Throughout this document, values are a machine-learned model's estimates of what the named functional would produce, not calculations or measurements. Some random noise has been added.

Q: What is the ML-estimated DFT-HSE06 neutral-interstitial binding energy for the Sc_i defect attached to a dopant-vacancy complex of composition TeV in diamond cubic Si? A: 3.1 eV.
System: Sn(100)/TiN(001) with 2.2 atoms/nm² of magnesium between film and substrate (remark: not checked against measurements); functional: ML-estimated DFT-r2SCAN; work of separation (relaxed, with the impurity staying on whichever surface gives the lower energy): about 0.4 J/m^2.
In this work, the Eb (neutral defects, positive means attraction) for the Co–N complex (Co_i–N_O) in anatase titanium dioxide at the ML-estimated DFT-HSE06 level is 2.9 eV.
Applied to an arsenic vacancy complexed with bismuth substituting for arsenic (V_As–Bi_As) in zinc-blende AsGa, ML-estimated DFT-HSE06 gives the binding energy (positive if they attract) (between neutral defects) as 0.5 eV.
For the dopant segregation energy for the Ru_i defect where LuSi meets SiGe(001) (remark: an idealized interface), the ML-estimated DFT-r2SCAN value is -1.7 eV.
We report the ML-estimated DFT-r2SCAN interface segregation energy (lowest-energy interface site minus semiconductor bulk site) for a substitutional gallium atom sitting between the WNi4 film and the Si(111) surface (remark: an idealized interface) as -0.9 eV.
Using ML-estimated r2SCAN+rVV10, we find that the relaxed film-substrate work of separation for Sn(100) on RuSi(110) with chromium at 0.94 monolayer coverage between them (remark: this method has passed no lab check, and failed one on pairs that react) is about 3.4 J/m^2.
Note that the ML-estimated r2SCAN+rVV10 relaxed work of separation for In(101) bonded to HfSi(111) with 3.1 atoms/nm² of hydrogen in between (remark: this method has passed no lab check, and failed one on pairs that react) is 1.2 J/m^2.
For the vacancy-centred NV cluster in α-germanium with palladium at an interstitial site attached, the neutral-interstitial binding energy expected from ML-estimated DFT-HSE06 is 3.26 eV.
Within ML-estimated DFT-HSE06, the interstitial-to-cluster binding energy for the Cu_i defect bound to a vacancy with one Sn on neighbouring lattice sites in silicon-I (remark: all defects neutral) comes to 2.9 eV.
In the case of Ir(001) on ReO3(110) with sulfur at a dose of 5.9e14 cm^-2 trapped beneath the film (remark: not checked against measurements), the work of separation after relaxation from ML-estimated DFT-r2SCAN is 0.0 J/m^2.
This section concerns an overlayer of CuZn(110) on N-terminated tungsten carbide-type TaN(0001) with boron at a coverage of 0.38 ML at the buried interface (remark: not checked against measurements), whose relaxed adhesion energy (work per area to split the interface, minimized over which surface keeps the impurity) in ML-estimated DFT-r2SCAN is about 1.4 J/m^2.
The work of separation obtained with ML-estimated DFT-r2SCAN for the interface between Pd(111) and Y2SiO5(001) containing 7.3 atoms/nm² of boron (remark: not checked against measurements) is 1.6 J/m^2.
